Estimated by a model fitted to DFT

[estimated DFT-HSE06] zinc-blende CdTe (space group F-43m), Mg–Ag complex (Mg(Cd)–Ag(Cd)): complex binding energy (> 0 is attractive) for neutral pair from neutral constituents = 0.05 eV
[surrogate DFT-HSE06] α-GaN, Cr–Si complex (Cr(i)–Si(Ga)): complex binding energy (> 0 is attractive) for Si(Ga)⁺ + Cr(i)³⁺ -> (Si(Ga)-Cr(i))⁴⁺ = -1.49 eV
[estimated DFT-HSE06] diamond cubic Si, Cr–vacancy complex (Cr(i)–V(Si)): complex binding energy (> 0 is attractive) for Fermi energy at the valence band edge = 1.76 eV
[ML-DFT-HSE06] monoclinic HfO2, K–Si complex (K(i)–Si(Hf)): complex binding energy (> 0 is attractive) for Si(Hf)⁰ + K(i)⁺ -> (Si(Hf)-K(i))⁺ = 0.9 eV
[ML-predicted DFT-HSE06] zinc-blende Si0.5Ge0.5, N–C complex (N(Ge)–C(Si)), ordered alloy phase: complex binding energy (> 0 is attractive) for C(Si)⁰ + N(Ge)⁰ -> (C(Si)-N(Ge))⁰ = 0.37 eV
[ML-estimated DFT-HSE06] HfSiO4 (space group I41/amd), Ge on Hf's site next to N on O's site: complex binding energy (> 0 is attractive) for Ge(Hf)⁰ + N(O)³⁺ -> (Ge(Hf)-N(O))³⁺ = 2.12 eV
[estimated DFT-HSE06] monoclinic ZrO2, Zn–As complex (Zn(Zr)–As(O)): complex binding energy (> 0 is attractive) for neutral pair from neutral constituents = 4.6 eV
[ML-DFT-HSE06] C (space group Fd-3m), B on C's site next to interstitial Cu: complex binding energy (> 0 is attractive) for neutral pair from neutral constituents = 5.08 eV
[ML-DFT-HSE06] anatase TiO2, Mn–La complex (Mn(i)–La(Ti)): complex binding energy (> 0 is attractive) for La(Ti)⁻ + Mn(i)⁴⁺ -> (La(Ti)-Mn(i))³⁺ = 0.5 eV
[surrogate DFT-HSE06] monoclinic InGaZnO4 (space group P2/m), Ti–Li complex (Ti(Zn)–Li(Ga)), ordered alloy phase: complex binding energy (> 0 is attractive) for neutral pair from neutral constituents = 5.71 eV
[estimated DFT-HSE06] rutile SnO2 (space group P42/mnm), Ge–F complex (Ge(Sn)–F(O)): complex binding energy (> 0 is attractive) for F(O)⁺ + Ge(Sn)⁰ -> (F(O)-Ge(Sn))⁺ = 0.16 eV
[ML-predicted DFT-HSE06] β-Ga2O3 (space group C2/m), Nb–Cu complex (Nb(Ga)–Cu(Ga)): complex binding energy (> 0 is attractive) for Cu(Ga)²⁻ + Nb(Ga)⁺ -> (Cu(Ga)-Nb(Ga))⁻ = 1.11 eV
[surrogate DFT-HSE06] zinc-blende GaAs (space group F-43m), Mo on Ga's site next to interstitial Cu: complex binding energy (> 0 is attractive) for Mo(Ga)⁰ + Cu(i)⁺ -> (Mo(Ga)-Cu(i))⁺ = 0.37 eV
[ML-DFT-HSE06] hexagonal BN, Lu–B complex (Lu(B)–B(N)): complex binding energy (> 0 is attractive) for Fermi energy at the conduction band edge = 0.87 eV
[estimated DFT-HSE06] bixbyite In2O3, Co–Be complex (Co(i)–Be(In)): complex binding energy (> 0 is attractive) for neutral pair from neutral constituents = 2.66 eV
[surrogate DFT-HSE06] CaF2 (space group Fm-3m), Cd on Ca's site next to Na on Ca's site: complex binding energy (> 0 is attractive) for Fermi energy at the conduction band edge = -0.63 eV
[surrogate DFT-HSE06] sinoite (Si2N2O), P–In complex (P(N)–In(Si)): complex binding energy (> 0 is attractive) for neutral pair from neutral constituents = 1.43 eV
[ML-estimated DFT-HSE06] α-Ge, O–Cr complex (O(i)–Cr(i)): complex binding energy (> 0 is attractive) for Fermi energy at the conduction band edge = 0.57 eV
[estimated DFT-HSE06] α-quartz SiO2, Sn–Sc complex (Sn(Si)–Sc(Si)): complex binding energy (> 0 is attractive) for Fermi energy at the valence band edge = 0.39 eV
[ML-DFT-HSE06] antiferrodistortive SrTiO3, Cu–C complex (Cu(i)–C(i)): complex binding energy (> 0 is attractive) for C(i)⁴⁺ + Cu(i)⁺ -> (C(i)-Cu(i))⁵⁺ = 0.27 eV
[ML-predicted DFT-HSE06] monoclinic ordered Hf0.5Zr0.5O2 (space group Pc), N–Al complex (N(i)–Al(Hf)), ordered alloy phase: complex binding energy (> 0 is attractive) for Al(Hf)⁻ + N(i)⁵⁺ -> (Al(Hf)-N(i))⁴⁺ = 3.06 eV
[estimated DFT-HSE06] wurtzite AlN, Fe–As complex (Fe(Al)–As(N)): complex binding energy (> 0 is attractive) for As(N)⁺ + Fe(Al)⁰ -> (As(N)-Fe(Al))⁺ = 1.16 eV